Zr6Si in Cmme, Si migration by the vacancy mechanism, path: the easiest
functional: ML-r2SCAN on a learned potential's paths
migration energy ΔEm: 1.8 eV

InAgGeTe4 in I-4, substitutional Mg on the In site
functional: ML-DFT-HSE06
remark: further charges may be stable
acceptor level (0/−) above Ev: 0.0 eV